formula, symmetry, theory, optical permittivity ε_opt
Zn4MgTe5, I-4, ML-HSEsol, 6.83